According to ML-r²SCAN+rVV10, a Cl<sub>10</sub>H<sub>12</sub>F<sub>10</sub>S<sub>8</sub>(121) slab (space group P-1) (from the bulk band edges) has an IP of 6.77 eV.

At the ML-DFT (r2SCAN) level, MgCdAu4Cl16 (space group P4/mcc) shows a bulk modulus B of 12.0 GPa.